Estimates, from a fitted model

# ML-estimated bandgap [eV]; ML-estimated high-frequency dielectric constant
monoclinic P<sub>0.04</sub>As<sub>1.96</sub>W<sub>3</sub>O<sub>12</sub> (#14): 3.2, 4.48
Ba<sub>3</sub>Gd<sub>2</sub>S<sub>16</sub>Sb<sub>4</sub>: 2.1, 6.3
Cd<sub>0.99</sub>Fe<sub>0.01</sub>O: 2.4, 5.3
Ba₀.₂Sr₁.₈CuB₂O₆: 2.7, 3.09
Cu<sub>2</sub>IrO<sub>4</sub>: 0.69, 9.0
Hg<sub>2</sub>S<sub>4</sub>Sn: 1.9, 7.2
B<sub>4</sub>Cl<sub>2</sub>H<sub>8</sub>O<sub>3</sub>Te: 4.4, 2.97
Cs<sub>3</sub>Bi<sub>1.12</sub>Sb<sub>0.88</sub>Cl<sub>9</sub>: 2.8, 3.64
Sn<sub>0.85</sub>Cu<sub>0.15</sub>S<sub>2</sub>: 1.4, 7.5
B<sub>4</sub>C<sub>4</sub>Ca<sub>2</sub>GeSr<sub>2</sub>: 1.1, 8.2
hexagonal CsGdTe<sub>2</sub> (#194): 2.3, 6.2
SmGa<sub>0.1</sub>Fe<sub>0.9</sub>O<sub>3</sub>: 2.2, 5.3
Se4I2O15: 3.6, 4.01
Cd<sub>9</sub>Na<sub>6</sub>S<sub>26</sub>Sn<sub>6</sub>Ti: 2.4, 4.98
Bi<sub>5</sub>RbS<sub>6</sub>: 0.8, 11.8
LiS<sub>4</sub>TiTl<sub>3</sub>: 1.9, 6.8
Ba5P8: 1.1, 8.5
GaN0.87As0.13: 2.3, 5.9
Ba<sub>0.97</sub>Ca<sub>0.03</sub>Zn<sub>2</sub>As<sub>2</sub>: 0.30, 12.5
Cd<sub>0.9</sub>Zn<sub>0.1</sub>Se: 1.8, 6.2
KAlS2: 4.5, 3.63
Rb0.4Cs0.6Cu2Cl3: 4.1, 3.04
CsZnEuP2O8: 3.0, 2.85
Ba3AlB3As6: 1.1, 7.9